Values estimated by a neural network for materials that may not exist:

## TiMoRu2 in Fm-3m, cubic
ML-r²SCAN results
predicted band-gap energy: 0.00 eV

## Ca3La6Mg8Mn3Ir in Cmmm
ML-r²SCAN results
predicted band-gap energy: 0.00 eV

## ScZr2C3 in Immm, orthorhombic
ML-r²SCAN results
predicted band-gap energy: 0.00 eV

## Ho5Sb3S in P63/mcm, hexagonal
ML-r2SCAN+rVV10 results
remark: 4f levels left out
predicted band-gap energy: 0.00 eV

## TmAuMo2O8 in P2/c, monoclinic
ML-r²SCAN results
remark: 4f levels left out
predicted band-gap energy: 1.53 eV

## C6H4BrClO in P21/c, monoclinic
ML-r2SCAN+rVV10 results
predicted band-gap energy: 3.21 eV

## Fr4Dy3AmSe8 in R-3m, rhombohedral
ML-r2SCAN+rVV10 results
remark: 4f levels left out
predicted band-gap energy: 0.19 eV

## Sc2N in R-3m, rhombohedral
ML-r2SCAN+D4 results
predicted band-gap energy: 0.00 eV

## K16GeSi7Se8S16 in Cm, monoclinic
ML-r2SCAN+rVV10 results
predicted band-gap energy: 2.68 eV

## SbB3O6 in C2
ML-r²SCAN results
predicted band-gap energy: 4.57 eV

## Mg3Al2Cu3SiO11 in P3m1, trigonal
ML-r²SCAN results
predicted band-gap energy: 0.40 eV

## Sc2Y5Ni in Amm2, orthorhombic
ML-r²SCAN results
predicted band-gap energy: 0.00 eV